Neural-network predictions (not first-principles results)

Calculations on Pt2AgZn3 (P4/mmm, tetragonal) with ML-DFT-r2SCAN yield an interband ε2 (3 eV) of 8.6.

With ML-r2SCAN and r2SCAN+rVV10, we obtain for Y2MgSe4 (Cc, monoclinic) a highest polar longitudinal frequency of 299 cm-1.

Calculations on As_Se in Zn3BeSe4 (I-42m, tetragonal) with ML-DFT-HSE06 (remark: further charges may be stable) yield a transition level below conduction band (0/-1) of 2.25 eV.

Calculations on Zr2N2O (P-3m1, trigonal) with ML-DFT-r2SCAN yield a hydrostatic bulk modulus of 215 GPa.

With ML-DFT-HSE06, we obtain for YbMoO4Br (P-1) an electronic polarisability of 14.7 Å³ per formula unit.

With ML-r2SCAN+rVV10, we obtain for the (110) surface of Cd3MgTe4 (P-43m) (from the bulk band edges) an electron affinity of 4.07 eV.

Calculations on Hf11TiCo7F16 (P6/mmm, hexagonal) with ML-DFT-r2SCAN yield a volume of 13.9 Å³/atom.

Calculations on LaYCo (P63mc) with ML-DFT-r2SCAN yield a spin polarisation at Fermi level of 8 %.

Calculations on Hf6Nb2V2Re16W7 (Cmc21) with ML-DFT-r2SCAN yield a highest plasma frequency of 3.59 eV.

Calculations on NaLi2Ga3H12 (001) (Pmmn, orthorhombic) (from the bulk band edges) with ML-DFT-HSE06 yield an electron affinity of 1.44 eV.

Calculations on SrYAgSe2S (Cmcm, orthorhombic) with ML-DFT-r2SCAN yield a vibrational free energy (1000 K) of -456 meV/atom.

With ML-DFT-r2SCAN, we obtain for HfNiPtGa (F-43m, cubic) a resistivity times mean free path of 10.7 ×10⁻¹⁶ Ω m².